1. Pt$_{2}$B(0001) grown on Nb$_{2}$GaC(0001): ML-r2SCAN+rVV10 (remark: this method failed a lab check) work of interfacial separation 5.12 J m⁻²